ML-DFT (r2SCAN) gives a crystalline V₃MoN₄/a-HfO₂ stack, interfacial oxygen 7 nm⁻² (remark: a learned potential made the glass) an unrelaxed work of separation of 3.60 J m⁻².
ML-r²SCAN+U+rVV10 gives triclinic Cl₆Cs₆I₁₂ScV₂ (P1̄) a conduction-band effective mass of 4.8 m₀.
an ML model of the study of adsorption in HSE06+D4 (starting from r²SCAN's structures) gives the (001) face of monoclinic Co₂LiNi₈ (C2/m) a CO adsorption energy (HSE06+D4) of -2.09 eV.
ML-r²SCAN on a learned potential's paths gives diffusion of interstitial calcium in orthorhombic Al₂CaO₄ (Pnma) (ion charge: 2, path: the easiest) a diffusion energy barrier of 2.50 eV.
ML-r²SCAN with HSE06's shift gives glassy Ge₀.₅₃Te₀.₂₆Se₀.₁₂Ta₀.₀₉ (remark: a learned potential made the glass; this method failed a lab check) an estimated E_Tauc of 0.61 eV.
ML-DFT (r2SCAN) predicts that orthorhombic Pd₅Si₃Sr₂ (Ibam) (remark: without LO-TO splitting) has a top zone-centre optical mode of 332 cm-1.
ML-r²SCAN+rVV10 predicts that amorphous Fe48B31Sr21 oxide (remark: a learned potential made the glass) has a formation energy per atom of -2.54 eV/atom.
ML-r²SCAN with hybrid band edges predicts that amorphous Hf1O1.22N0.52 on SiGe (remark: a learned potential made the glass; this method failed a lab check) has a conduction band lineup (Hf₁O₁.₂₂N₀.₅₂ measured from SiGe) of 1.41 eV.
ML-r²SCAN+rVV10 with HSE06 band edges predicts that R3̄m Ba₃As₂O₈(011̄2)/C2/c Nb₂O₅(100) has a valence band lineup (Ba₃As₂O₈ measured from Nb₂O₅) of 0.06 eV.
ML-DFT (r2SCAN) predicts that tetragonal Ba₄IrY₃ (P4/mmm) has an intraband plasma frequency of 1.98 eV.
ML-HSE06+SOC predicts that the Ge₀.₆₅₆₂₅Si₀.₃₄₃₇₅/Ge₀.₂₅Si₀.₇₅ heterojunction on a (001) Si substrate (remark: this method failed a lab check) has a conduction band lineup (Si₀.₇₅Ge₀.₂₅ measured from Si₀.₃₄₃₇₅Ge₀.₆₅₆₂₅) of -0.16 eV.
ML-DFT (r2SCAN) gives triclinic Bi₂O₉Se₂ (P1̄) a conduction-band effective mass of 1.37 m₀.